Output of a DFT surrogate for materials that may not exist (not first-principles results)

| Compound | Functional | Remark | Electron injection barrier [eV] |
|---|---|---|---|
| monolayer MoSi2N4 on a Pd(100) electrode | ML-r²SCAN+rVV10 with HSE06 band edges | this method failed a lab check | 0.50 |
| monolayer PdSe2 on Al(100) | ML-r²SCAN+rVV10 with HSE06 band edges | this method failed a lab check | 1.07 |
| monolayer SnSe2 on a MoSi2(110) electrode | ML-r²SCAN+rVV10 with HSE06 band edges | this method failed a lab check | 0.10 |
| monolayer phosphorene on Ni(100) | ML-r²SCAN+rVV10 with HSE06 band edges | this method failed a lab check | 0.52 |
| monolayer MoSe2 on a ZrSiS electrode | ML-r²SCAN+rVV10 with HSE06 band edges | this method failed a lab check | 1.06 |
| monolayer ZrS3 on a Mo(110) electrode | ML-r²SCAN+rVV10 with HSE06 band edges | this method failed a lab check | -0.04 |
| monolayer TiS3 on PtTe | ML-r²SCAN+rVV10 with HSE06 band edges | this method failed a lab check | 0.36 |
| monolayer SnS2 on a Sn(100) electrode | ML-r²SCAN+rVV10 with HSE06 band edges | this method failed a lab check | 0.20 |
| monolayer BiOI on a Cu3Au(111) electrode | ML-r²SCAN+rVV10 with HSE06 band edges | this method failed a lab check | -0.45 |
| monolayer HfS2 on a RuAl(110) electrode | ML-r²SCAN+rVV10 with HSE06 band edges | this method failed a lab check | 0.46 |
| monolayer BiOBr on Ca2N | ML-r²SCAN+rVV10 with HSE06 band edges | this method failed a lab check | -0.67 |
| monolayer WSSe (Se side down) on a Fe(100) electrode | ML-r²SCAN+rVV10 with HSE06 band edges | this method failed a lab check | 0.63 |
| monolayer SnO on a ZrSiTe electrode | ML-r²SCAN+rVV10 with HSE06 band edges | this method failed a lab check | 2.22 |
| monolayer PtSe2 on PdTe2 | ML-r²SCAN+rVV10 with HSE06 band edges | this method failed a lab check | 0.75 |
| monolayer GaS on a TaN(100) electrode | ML-r²SCAN+rVV10 with HSE06 band edges | this method failed a lab check | 0.68 |
| monolayer GeS on a Cd(10-10) electrode | ML-r²SCAN+rVV10 with HSE06 band edges | this method failed a lab check | 0.84 |
| monolayer phosphorene on a Ti2CCl2 electrode | ML-r²SCAN+rVV10 with HSE06 band edges | this method failed a lab check | 0.81 |
| monolayer PtTe2 on Ru(11-20) | ML-r²SCAN+rVV10 with HSE06 band edges | this method failed a lab check | 1.21 |
| monolayer MoSSe (Se side down) on a HfSiS electrode | ML-r²SCAN+rVV10 with HSE06 band edges | this method failed a lab check | 1.17 |
| monolayer SnSe on an Ag(100) electrode | ML-r²SCAN+rVV10 with HSE06 band edges | this method failed a lab check | 0.58 |
| monolayer SnS on Bi(01-12) | ML-r²SCAN+rVV10 with HSE06 band edges | this method failed a lab check | 1.01 |
| monolayer SnS on graphite | ML-r²SCAN+rVV10 with HSE06 band edges | this method failed a lab check | 1.65 |
| monolayer SnSe on a Co(0001) electrode | ML-r²SCAN+rVV10 with HSE06 band edges | this method failed a lab check | 0.72 |
| monolayer GeS on a Pd(100) electrode | ML-r²SCAN+rVV10 with HSE06 band edges | this method failed a lab check | 0.99 |
| monolayer MoSi2N4 on a PdBi2 electrode | ML-r²SCAN+rVV10 with HSE06 band edges | this method failed a lab check | 0.16 |
| monolayer SnO on a TaS2 electrode | ML-r²SCAN+rVV10 with HSE06 band edges | this method failed a lab check | 3.28 |
| monolayer GaTe on a WSi2(110) electrode | ML-r²SCAN+rVV10 with HSE06 band edges | this method failed a lab check | 0.52 |
| monolayer Bi2Se3 on a Cu(100) electrode | ML-r²SCAN+rVV10 with HSE06 band edges | this method failed a lab check | -0.80 |
| monolayer Bi2Se3 on a W(100) electrode | ML-r²SCAN+rVV10 with HSE06 band edges | this method failed a lab check | -0.48 |
| monolayer ZrS3 on a Sn(100) electrode | ML-r²SCAN+rVV10 with HSE06 band edges | this method failed a lab check | 0.11 |
| monolayer WSSe (Se side down) on a Mg(0001) electrode | ML-r²SCAN+rVV10 with HSE06 band edges | this method failed a lab check | 0.66 |
| monolayer WSe2 on a VN(100) electrode | ML-r²SCAN+rVV10 with HSE06 band edges | this method failed a lab check | 0.43 |